Approximate values from a learned model for materials that may not exist (not first-principles results).

cubic cadmium sulfide (110)/barium nickelate (10-10) interface by ML-r²SCAN+rVV10 => dipole potential step across the interface 2.31 eV
Pmn21 Cu2ZnSiS4(010) on P42/mnm MgF2(110), fit 3 by ML-r²SCAN+rVV10 => dipole potential step across the interface -0.02 eV